Calculated results with some random noise added

Compound & Case & Theory & Result \\
\hline
alpha-Al2O3 & fluorine substituting for oxygen neighboring lanthanum substituting for aluminum & approximate HSE06 & binding energy (energy released on pairing) for (F_O–La_Al)^-1 formed from F_O^-1 + La_Al^0 1.69 eV \\
cubic diamond (C) & substitutional phosphorus dopant neighboring a substitutional phosphorus dopant & approximate HSE06 & binding energy (energy released on pairing) for Fermi level in the middle of the gap -2.89 eV \\